According to ML-r2SCAN+rVV10, a-Zr<sub>0.76</sub>Al<sub>0.19</sub>Si<sub>0.05</sub>O<sub>x</sub>N<sub>y</sub> (N/(N+O) = 0.35) (remark: a learned potential made the glass) has a Young's modulus of 149 GPa.

At the ML-r2SCAN+rVV10 level, a-Hf<sub>0.42</sub>In<sub>0.4</sub>Sn<sub>0.18</sub>O<sub>1.8</sub> (remark: a learned potential made the glass) shows a Young's modulus of 126 GPa.